| Crystal | Space group | Theory | sub-bandgap reflectance |
|---|---|---|---|
| NbS2Cl2 | #2 | ML-r2SCAN and r2SCAN+rVV10 | 0.148 |
| CaMg2Br3F3 | #129 | ML-hybrid DFT (HSE06) | 0.0613 |
| CsCdGaF6 | Imma | ML-hybrid DFT (HSE06) | 0.0358 |
| NaSr4Si4N8F | #104 | ML-hybrid DFT (HSE06) | 0.112 |
| BiCa2BP2O10 | P21/m | ML-r2SCAN+U and HSE06 | 0.075 |
| ordered BaTe0.8S0.2 | #4 | ML-hybrid DFT (HSE06) | 0.148 |
| SrGa2Se3S | #156 | ML-r2SCAN and r2SCAN+rVV10 | 0.171 |
| MgBeTe2 | Amm2 | ML-r2SCAN and r2SCAN+rVV10 | 0.171 |
| FeLa2(PS4)3 | #5 | ML-hybrid DFT (HSE06) | 0.157 |
| vanadium(IV) sulfate | #12 | ML-r2SCAN+U and HSE06 | 0.082 |
| cesium indium hafnium fluoride (CsInHfF6) | #149 | ML-hybrid DFT (HSE06) | 0.0398 |
| BaSF | #12 | ML-hybrid DFT (HSE06) | 0.085 |